Task: estimate the ML-DFT-r2SCAN result for a dilute Mn solute in Au (space group P63/mmc).
Answer: heat of solution from its element -0.81 eV